Neural-network predictions for possibly hypothetical materials (not simulated directly).

According to ML-r2SCAN with HSE06 band edges, a molybdenum sesquisulfide/diamond(111) Schottky junction (remark: this method failed a lab check) has an electron barrier of 3.91 eV.